Estimates, from a fitted model

Columns: ML-estimated heat of formation [eV per atom]; ML-estimated thermal conductivity [W/(m K)]; ML-estimated bulk modulus [GPa]; ML-estimated Debye temperature Θ_D [K]
barium nitride: -0.67 1.12 37 164
Cs2Ge4Se3S6: -0.76 0.98 17 178
OS: -0.85 4.33 9 205
ordered Sn0.5Ge0.5O2: -1.96 36.9 220 614
tetragonal Hf2TeN2 (I4/mmm, no. 139): -1.64 6.8 130 316
BaEu6Si2.1Ge0.9B6H2O26: -3.00 3.60 130 472
hexagonal Ti5Al4 (P63/mcm, no. 193): -0.38 18.2 110 498
monoclinic Ce0.04Al1.96O3 (C2/m, no. 12): -3.48 13.1 210 889
Er2Mn2Si3O13: -3.03 4.06 170 567
Yb6In23: -0.35 21.6 47 164
rhodium(III) bromide: -0.59 1.96 24 164
NbFeS4: -0.87 5.1 53 310
BaAs3: -0.71 1.09 35 211
GdSb3: -0.66 11.5 54 193
NaP2: -0.40 2.01 27 324
gallane: 0.17 6.0 9 257
Bi3In: -0.05 9.2 39 101
Ni3.56Mo9.44: -0.03 18.8 270 441
Rh3Se4: -0.44 2.31 100 276
GdLuO3: -3.84 2.45 150 394
Cd4Cl6O: -1.33 1.02 34 181
potassium hexachloroplumbate: -1.51 0.80 13 152
Cs9LaCr6TeBr28: -1.58 0.423 14 135
tetragonal NaN (I41/acd, no. 142): -0.09 6.6 32 385
Co2Pd3: -0.03 77 180 345
MnK8SO8: -1.90 1.29 38 286
MoCu4: 0.14 21.0 170 340
ZrMn17I21: -0.58 0.94 18 142
strontium hexafluorosilicate: -3.81 2.68 52 368
Pd11Ir2: 0.06 53 210 291
K2GeI6: -0.89 0.470 13 112
LiNiSb2: -0.41 24.0 69 269